ML estimates for known or invented materials.

According to ML-r²SCAN with HSE06's shift, amorphous Pb–Si–Te–S (38 at.% Pb, 19 at.% Si, 8 at.% Te and 35 at.% S) (remark: a learned potential made the glass; this method failed a lab check) has a predicted Tauc gap of 1.2 eV.